Task: estimate the ML-DFT-r2SCAN result for LiHgAsO4 in Pnma (remark: without LO-TO splitting).
Answer: highest-frequency Γ mode without LO–TO splitting 853 cm-1